Estimated by a model fitted to DFT

{"compound": "hexagonal WC(10-10) deposited on rhombohedral PtTe(0001)", "method": "ML-predicted r2SCAN+rVV10", "work of separation (WoS) [J m⁻²]": 1.08}